# Surrogate-model predictions for known or invented materials (not simulated directly)

ML-DFT-r2SCAN run on rhombohedral Mn3W in R-3m, #166 finished: intrinsic resistivity at 300 K = 118 μΩ-cm